{"formula": "Y₄SbP₂", "sg": "Cmcm, orthorhombic", "xc": "ML-DFT (r2SCAN)", "E_coh (SOC) [eV per atom]": 5.17}
{"formula": "Nb₄Y₁₀O₂₅", "sg": "Pm, monoclinic", "xc": "ML-r2SCAN shifted to the HSE06 gap", "optical absorption edge at 1 μm⁻¹ (direct transitions only) [eV]": 4.67}
{"formula": "La4Ir3Cu", "sg": "Pmm2", "xc": "ML-DFT (r2SCAN)", "predicted E_gap with SO coupling [eV]": 0.00}
{"formula": "(1 0 -1)-oriented Bi₃La₁₉Ba₅S₂₉ surface", "sg": "P1, triclinic", "xc": "ML-r2SCAN+rVV10", "predicted band gap energy at the crystal face [eV]": 0.84}
{"formula": "La₄CSe₃", "sg": "P2/c, monoclinic", "xc": "ML-DFT (r2SCAN)", "T_lum (film thickness 10 nm) [%]": 68.6}
{"formula": "ZnRh₅Mg₂C₂", "sg": "P4/mbm, tetragonal", "xc": "ML-DFT (r2SCAN)", "absorption cross section per unit volume of a small sphere in water from 700 to 1350 nm [μm²/μm³]": 5.82}
{"formula": "CuTi₂V₃O₁₂", "sg": "P6₃/mmc, hexagonal", "xc": "ML-DFT (r2SCAN)", "mass density [g/cm3]": 3.46}
{"formula": "MnK₂Se₂", "sg": "Amm2, orthorhombic", "xc": "ML-r2SCAN+rVV10", "θCW [K]": -543}
{"formula": "Cd₅Al₂Sr", "sg": "Immm, orthorhombic", "xc": "ML-DFT (r2SCAN)", "Q_LSP (−ε′/ε″) at 633 nm": 0.19}
{"formula": "MoCa₃O₆", "sg": "R-3, rhombohedral", "xc": "ML-DFT (r2SCAN)", "energy difference between the first and second conduction bands [eV]": 0.07}
{"formula": "AuNO₃", "sg": "R-3c, rhombohedral", "xc": "ML-DFT (r2SCAN)", "zero-point vibrational energy [meV per atom]": 88}
{"formula": "Na2BLaO6", "sg": "P21/c", "xc": "ML-DFT (r2SCAN)", "strongest infrared line wavenumber [cm-1]": 1192}
{"formula": "ordered Mg₀.₅Zn₀.₅Te", "sg": "Pc, monoclinic", "xc": "ML-r2SCAN+rVV10 and r2SCAN", "largest squared electromechanical coupling factor for thickness-shear vibration [%]": 0.3}
{"formula": "MoMnBa₂O₆", "sg": "R-3m, rhombohedral", "case": "at a temperature of 300 K", "xc": "ML-r2SCAN+U", "isochoric volumetric heat capacity [MJ/(m³ K)]": 2.41}
{"formula": "Cr₄GeSiS₂", "sg": "I-4m2, tetragonal", "xc": "ML-DFT (r2SCAN)", "density of states at the Fermi energy [per eV per atom]": 0.350}
{"formula": "NbYSrBaO₆", "sg": "P-1, triclinic", "xc": "ML-r2SCAN and HSE06", "wavenumber of the highest-lying longitudinal polar phonon [cm-1]": 735}
{"formula": "Sc₃CdK₂S₈", "sg": "R3m, rhombohedral", "xc": "ML-r2SCAN+rVV10", "predicted E_gap with SO coupling [eV]": 0.02}
{"formula": "Zn₆AgIr", "sg": "Pmm2, orthorhombic", "xc": "ML-DFT (r2SCAN)", "interband contribution to ε2 at 1 eV": 36.7}
{"formula": "GaLiSi₄O₁₀", "sg": "P2/c, monoclinic", "xc": "ML-DFT (r2SCAN)", "elastic stiffness constant C33 [GPa]": 137}
{"formula": "FeSc₂F₈", "sg": "C2/c, monoclinic", "xc": "ML-r2SCAN+U and HSE06", "ionic permittivity": 5.9}
{"formula": "Ge₂ZrTiO₆", "sg": "R3m, rhombohedral", "xc": "ML-GW (G0W0@r2SCAN)", "predicted Eg^dir [eV]": 3.90}
{"formula": "SrTi8Cu3Sb2Pd4", "sg": "Cmm2", "xc": "ML-DFT (r2SCAN)", "interband contribution to ε2 at 3 eV": 13.3}
{"formula": "(1 1 0)-oriented CrCoSr₄O₈ surface", "sg": "Cmmm, orthorhombic", "xc": "ML-r2SCAN+U", "scalar surface stress ½ Tr f (positive if tensile) [N/m]": 0.11}
{"formula": "Ag₃MgCa₂Si₄", "sg": "P2/m, monoclinic", "xc": "ML-DFT (r2SCAN)", "B [GPa]": 74}
{"formula": "BaZn7Cu14Au12", "sg": "Cmme", "xc": "ML-DFT (r2SCAN)", "interband contribution to ε2 at 1.25 eV": 27.9}
{"formula": "HfLiTlCl₆", "sg": "P-31c, trigonal", "xc": "ML-r2SCAN+rVV10", "predicted Eg^dir [eV]": 3.84}
{"formula": "WN₂", "sg": "P-6m2, hexagonal", "xc": "ML-DFT (r2SCAN)", "minimum phonon thermal conductivity [W m-1 K-1]": 1.95}
{"formula": "YPd5Bi", "sg": "P4/mmm", "xc": "ML-DFT (r2SCAN)", "interband contribution to ε2 at 1.25 eV": 37.6}
{"formula": "Zn4BAs3Pd6Rh2", "sg": "R3m", "xc": "ML-DFT (r2SCAN)", "B [GPa]": 147}
{"formula": "aluminum (110)/boron (10-11) Schottky contact", "xc": "ML-r2SCAN+rVV10 with HSE06 band edges", "remark": "this method failed a lab check", "barrier height ΦBp [eV]": 0.63}
{"formula": "PbSn₃Co₄Ba₂", "sg": "Amm2, orthorhombic", "xc": "ML-DFT (r2SCAN)", "interband contribution to ε2 at 0.75 eV": 31.9}
{"formula": "Be₃BO₃P", "sg": "P6₃/mmc, hexagonal", "xc": "ML-DFT (r2SCAN)", "average phonon frequency ⟨ω⟩ [cm-1]": 598}